Approximate values: calculated results with some random noise added.

The short answer is that the approximate r2SCAN lowest energy found at a separation of 3.22 Å relative to the nearest-neighbor pair (charge state -2) for the magnesium–nitrogen complex (Mg(Al)–N(O)) in corundum (aluminum oxide) (remark: Mg_Al–N_O(-2) is lower with its parts further apart) is about -0.5 eV.
The lowest energy found at a separation of 3.89 Å relative to the nearest-neighbor pair (charge state +1) that approximate r2SCAN assigns to the carbon–vacancy complex (C(N)–V(O)) in sinoite (disilicon dinitride oxide) is 1.66 eV.
At the approximate r2SCAN level, the lowest energy found at a separation of 5.68 Å relative to the nearest-neighbor pair (charge state +1) for the carbon–phosphorus complex (C(Ge)–P(Ge)) in germanium-I is about -0.7 eV.
The approximate r2SCAN lowest energy found at a separation of 5.13 Å relative to the nearest-neighbor pair (charge state +2) for the hafnium–titanium complex (Hf(In)–Ti(In)) in bixbyite indium(III) oxide (Ia-3, cubic) is about -0.12 eV.
The short answer is that the approximate r2SCAN lowest energy found at a separation of 4.16 Å relative to the nearest-neighbor pair (charge state -2) for N on O's site next to Sc on Hf's site in HfO2 (Pca21) is about -0.2 eV.
Our approximate r2SCAN estimate of the lowest energy found at a separation of 4.33 Å relative to the nearest-neighbor pair (charge state +2) for As on Ge's site next to F on O's site in rutile GeO2 (P42/mnm) is about -0.22 eV.
The table lists the approximate r2SCAN lowest energy found at a separation of 4.44 Å relative to the nearest-neighbor pair (charge state -1) for the phosphorus–selenium complex (P(S)–Se(S)) in 2H-molybdenum disulphide (P63/mmc, hexagonal) (remark: P_S–Se_S(-1) has its parts in two layers) as 0.05 eV.
With exchange and correlation described by approximate r2SCAN, the lowest energy found at a separation of 5.06 Å relative to the nearest-neighbor pair (charge state +1) for the chlorine–molybdenum complex (Cl(S)–Mo(W)) in 2H-tungsten disulphide is about 0.18 eV.
The entry for the carbon–tantalum complex (C(O)–Ta(Zr)) in monoclinic zirconium dioxide records the approximate r2SCAN lowest energy found at a separation of 3.88 Å relative to the nearest-neighbor pair (charge state -1) as about 0.8 eV.
In the approximate r2SCAN description of Ga on Si's site next to a vacancy of C in 4H-SiC (P63mc), the lowest energy found at a separation of 3.61 Å relative to the nearest-neighbor pair (charge state -1) is about 0.72 eV.
Note on F on O's site next to Y on Hf's site in HfO2 (Pca21): lowest energy found at a separation of 3.52 Å relative to the nearest-neighbor pair (charge state 0) with approximate r2SCAN is 0.40 eV.
The approximate r2SCAN number for the lowest energy found at a separation of 3.73 Å relative to the nearest-neighbor pair (charge state +1) of the fluorine–magnesium complex (F(N)–Mg(Ga)) in wurtzite gallium(III) nitride is about 0.7 eV.
Approximate r2SCAN | the fluorine–magnesium complex (F(O)–Mg(Sc)) in cubic scandia | lowest energy found at a separation of 4.41 Å relative to the nearest-neighbor pair (charge state 0) | about 0.34 eV
For the molybdenum–nitrogen complex (Mo(In)–N(O)) in bixbyite indium(III) oxide, the lowest energy found at a separation of 4.78 Å relative to the nearest-neighbor pair (charge state +2) expected from approximate r2SCAN is about 1.12 eV.
